Output of a DFT surrogate for known or invented materials (not simulated directly):

crystal & space group & functional & density [g/cm³] \\
\hline
VPt2Al4 & R-3m & ML-DFT-r2SCAN & 8.41 \\